Estimates, from a fitted model

For each compound: ML-estimated φ [eV]; ML-estimated Debye temperature θ_D [K]; ML-estimated bulk modulus [GPa]; ML-estimated coefficient of thermal conductivity [W/(m K)]
GdSb0.43As0.57 = 4.04 256 69 2.78
K2CuAgF6 = 5.88 275 51 2.74
tetragonal LiSmI4 (I4_1/a) = 4.63 133 17.3 0.53
Fe0.11Cu0.89 = 4.57 333 139 73
LaHo3 = 3.12 168 38.3 9.3
Bi1.75Sb0.25S1.5Se1.5 = 5.11 172 36.2 0.60
Hf0.2Zr0.8 = 3.87 249 93 19.2
Ga1.95In0.05S3 (P61) = 5.19 307 45.9 2.12
CuBi(FS3)2 = 5.36 212 24.8 0.91
GaSbSe4 = 5.24 180 21.9 1.40
Zn(AsSe2)2 = 5.26 185 25.0 1.20
TiC0.768N0.192 = 4.00 922 250 41.3
YAgGe = 3.61 336 93 2.44
Cs2AgBiBr1.7I4.3 = 4.92 121 19.5 0.275
TlIn0.61Sb0.39Te2 = 4.89 133 22.8 0.349
TiSbBr = 4.47 207 30.3 2.60
SmEuS3 = 4.45 265 79 1.58
Si1.74Sn0.26N2 = 5.13 669 143 15.0
SnH6CNF3 = 4.92 251 15.5 1.07
Y2Ir3 = 3.37 244 171 10.9
SrNi6 = 3.75 367 123 33.7
trigonal VIr2 (P-3m1) = 5.09 395 289 28.5
GdCo14Ni2 = 4.42 396 165 31.0
Co0.99Nb0.6Ta2.4S6 = 4.84 317 97 3.36